# Learned estimates of DFT results for known or invented materials (not calculations)

Q: What does ML-r²SCAN give for the CuIn5Se4S4(0 0 1) surface (space group P-42m)?
A: The ionization energy is 5.95 eV.

Task: estimate the ML-r2SCAN+rVV10 result for the (121) surface of K2PrCeS4 (space group P2/c) (remark: 4f levels left out).
Answer: ionization energy 2.78 eV

Q: What does ML-r2SCAN+rVV10 give for the Mg2ZrSe4(1 3 1) surface (space group Cmmm)?
A: The ionization energy is 5.81 eV.

Task: estimate the ML-r²SCAN result for the (110) surface of LiH2AsO4 (space group Pna21).
Answer: ionization energy 7.57 eV

Task: estimate the ML-r2SCAN+rVV10 result for the (210) surface of Ba2ZnAsN (space group P21/m).
Answer: ionization energy 3.28 eV

Task: estimate the ML-r2SCAN+rVV10 result for the BaSb2O(AsO3)2(10-11) surface (space group P6_3/m).
Answer: ionization energy 5.59 eV

Q: What does ML-r2SCAN+rVV10 give for the ZrMnFe2Te4(1 1 2) surface (space group P-4m2)?
A: The ionization energy is 4.83 eV.

Task: estimate the ML-r2SCAN+rVV10 result for the C16H11N3(1 0 0) surface (space group P-1).
Answer: ionization energy 5.02 eV